Learned estimates of DFT results

orthorhombic CdCoBr₄ (space group C222₁, #20) / ML-DFT-HSE06 / predicted band gap 3.8 eV
tetragonal YAl(PO₄)₂ (space group I4̄m2, #119) / ML-DFT-r2SCAN / electronic permittivity by r2SCAN 3.0
Cr(110) contact to 1L HfS₂ / ML-r2SCAN+rVV10 / unrelaxed work of separation 2.4 J/m²
trigonal MgZn₂O₃ (space group P3̄m1, #164), V(O)× center, under oxygen-rich conditions / ML-DFT-r2SCAN / defect formation energy 5.0 eV
a-Ge₃₀As₃₁Se₃₉ (at.%) / ML-r2SCAN+D3 (remark: a learned potential made the glass) / formation energy 0.0 eV/atom
a-SrO–Al₂O₃–SiO₂ (42.4 mol% SrO, 21.2 mol% Al₂O₃, 36.4 mol% SiO₂) / ML-DFT-r2SCAN (remark: a learned potential made the glass) / formation energy -3.2 eV/atom
cubic Zr₇MnCo₁₂CaInSn₆ (space group F4̄3m, #216) / ML-DFT-r2SCAN / energy of formation -0.4 eV/atom
β-DyH₂(111)/rhombohedral MgPdF₆(213̄2̄) / ML-r2SCAN+rVV10 with HSE06 band edges (remark: this method failed a lab check; 4f levels left out) / electron barrier 0.9 eV
tetragonal Hf₄ON (space group I4₁md, #109), (310)-oriented surface / ML-DFT-r2SCAN / surface energy 2.2 J/m2
MnSc2NpMgSi5 (space group Cm) / ML-DFT-r2SCAN / shear modulus 67 GPa
orthorhombic Ta₂Te₂O₁₁ (space group Pnma, #62) / ML-DFT-r2SCAN / predicted band gap 2.6 eV
AlₓGa₁₋ₓAs (x = 0.625)–ZnSe heterointerface, strained to Si₀.₂₅Ge₀.₇₅ (001) / ML-HSE06 with spin–orbit coupling (remark: this method failed a lab check) / hole barrier from the first layer into the second 0.7 eV